Within ML-r²SCAN+rVV10 with HSE06 band edges, cubic Na2S(110) covered by cubic YSe(100), lattice match 4 (remark: this method failed a lab check) is found to have an electron Schottky barrier of 0.22 eV. Within ML-r²SCAN+rVV10 with HSE06 band edges, orthorhombic Bi2GeO5(110) covered by body-centered cubic Mo(111) (remark: this method failed a lab check) is found to have an electron Schottky barrier of 0.50 eV. cubic K2PtCl6(111) covered by monoclinic Pd5B2(100) was studied in ML-r²SCAN+rVV10 with HSE06 band edges (remark: this method failed a lab check), where its electron Schottky barrier equals 0.53 eV. Within ML-r²SCAN+rVV10 with HSE06 band edges, Cmcm ZrSi2(001) on R-3m CuGaO2(01-12) (remark: this method failed a lab check) is found to have an electron Schottky barrier of 0.76 eV. orthorhombic CaTiO3(001) covered by cubic AuZn(100) was studied in ML-r²SCAN+rVV10 with HSE06 band edges (remark: this method failed a lab check), where its electron Schottky barrier equals 0.23 eV. Within ML-r²SCAN+rVV10 with HSE06 band edges, rhombohedral ScBO3(10-11) covered by cubic RuAl(100) (remark: this method failed a lab check) is found to have an electron Schottky barrier of 2.19 eV. Within ML-r²SCAN+rVV10 with HSE06 band edges, P-3m1 SiTe2(0001) on R-3m MgCN2(01-12) (remark: this method failed a lab check) is found to have an electron Schottky barrier of 3.96 eV. Pm-3n Mo3Si(110) on Fm-3m PbS(110) was studied in ML-r²SCAN+rVV10 with HSE06 band edges (remark: this method failed a lab check), where its electron Schottky barrier equals -0.13 eV. Within ML-r²SCAN+rVV10 with HSE06 band edges, cubic BaTiO3(100) covered by monoclinic Ni3Sn4(100) (remark: this method failed a lab check) is found to have an electron Schottky barrier of 0.21 eV. tetragonal CdAs2(100) covered by hexagonal BaAg5(11-21) was studied in ML-r²SCAN+rVV10 with HSE06 band edges (remark: this method failed a lab check), where its electron Schottky barrier equals 0.13 eV. orthorhombic Sb2S3(100) covered by tetragonal CoPt(101) was studied in ML-r²SCAN+rVV10 with HSE06 band edges (remark: this method failed a lab check), where its electron Schottky barrier equals 0.79 eV. Within ML-r²SCAN+rVV10 with HSE06 band edges, Pm-3n Nb3Pt(110) on F-43m InSb(110) (remark: this method failed a lab check) is found to have an electron Schottky barrier of -0.13 eV. Pnma Ni2Si(101) on Fm-3m MgO(100) was studied in ML-r²SCAN+rVV10 with HSE06 band edges (remark: this method failed a lab check), where its electron Schottky barrier equals 3.35 eV. P-62m TaN(11-20) on Pmn21 Cu3AsS4(010) was studied in ML-r²SCAN+rVV10 with HSE06 band edges (remark: this method failed a lab check), where its electron Schottky barrier equals 0.45 eV. Within ML-r²SCAN+rVV10 with HSE06 band edges, cubic BAs(110) covered by cubic RhSi(110) (remark: this method failed a lab check) is found to have an electron Schottky barrier of 1.42 eV. P63/mmc Ti3Al(0001) on Pbcn MgTe2O5(010) was studied in ML-r²SCAN+rVV10 with HSE06 band edges (remark: this method failed a lab check), where its electron Schottky barrier equals 1.56 eV. zinc-blende BN(110) covered by CsCl-type ErMg(110) was studied in ML-r²SCAN+rVV10 with HSE06 band edges (remark: this method failed a lab check; 4f levels left out), where its electron Schottky barrier equals 2.82 eV. orthorhombic SrHfO3(010) covered by cubic Co2MnSi(110), lattice match 3 was studied in ML-r²SCAN+rVV10 with HSE06 band edges (remark: this method failed a lab check), where its electron Schottky barrier equals 2.52 eV. P63/mcm Zr5Al3C(10-11) on P41212 TeO2(100) was studied in ML-r²SCAN+rVV10 with HSE06 band edges (remark: this method failed a lab check), where its electron Schottky barrier equals 1.45 eV. Within ML-r²SCAN+rVV10 with HSE06 band edges, monoclinic Al2O3(100) covered by orthorhombic LaRh(010) (remark: this method failed a lab check) is found to have an electron Schottky barrier of 1.41 eV. P6/mmm YGa2(0001) on I41/amd YVO4(100) was studied in ML-r²SCAN+rVV10 with HSE06 band edges (remark: this method failed a lab check), where its electron Schottky barrier equals 0.29 eV. orthorhombic V2MoO8(010) covered by H-phase Ti2AlN(0001) was studied in ML-r²SCAN+rVV10 with HSE06 band edges (remark: this method failed a lab check), where its electron Schottky barrier equals -0.18 eV. cubic CrN(100) covered by face-centered cubic Pd(100) was studied in ML-r²SCAN+rVV10 with HSE06 band edges (remark: this method failed a lab check), where its electron Schottky barrier equals 0.52 eV. cubic C(111) covered by cubic TbHg(111) was studied in ML-r²SCAN+rVV10 with HSE06 band edges (remark: this method failed a lab check; 4f levels left out), where its electron Schottky barrier equals 4.13 eV. Within ML-r²SCAN+rVV10 with HSE06 band edges, hexagonal WSe2(0001) covered by B2 HoHg(110) (remark: this method failed a lab check; 4f levels left out) is found to have an electron Schottky barrier of 0.40 eV. P63/mmc Tb(10-10) on R-3c YF3(01-12), fit 2 was studied in ML-r²SCAN+rVV10 with HSE06 band edges (remark: this method failed a lab check; 4f levels left out), where its electron Schottky barrier equals 1.94 eV. Within ML-r²SCAN+rVV10 with HSE06 band edges, hexagonal SrAgP(10-10) covered by cubic TiRu(100) (remark: this method failed a lab check) is found to have an electron Schottky barrier of 0.87 eV. Within ML-r²SCAN+rVV10 with HSE06 band edges, trigonal BaMg2Sb2(0001) covered by cubic VN(100) (remark: this method failed a lab check) is found to have an electron Schottky barrier of 0.60 eV. P63/mmc Cd(0001) on F-43m GaAs(110) was studied in ML-r²SCAN+rVV10 with HSE06 band edges (remark: this method failed a lab check), where its electron Schottky barrier equals 0.80 eV. cubic SrZrO3(110) covered by NaCl-type TbAs(100) was studied in ML-r²SCAN+rVV10 with HSE06 band edges (remark: this method failed a lab check; 4f levels left out), where its electron Schottky barrier equals 1.07 eV. Within ML-r²SCAN+rVV10 with HSE06 band edges, rhombohedral Cs2O(0001) covered by β-Co(110) (remark: this method failed a lab check) is found to have an electron Schottky barrier of 1.63 eV. P-31c Ti6O(10-10) on P21/m TiS3(001) was studied in ML-r²SCAN+rVV10 with HSE06 band edges (remark: this method failed a lab check), where its electron Schottky barrier equals -0.04 eV.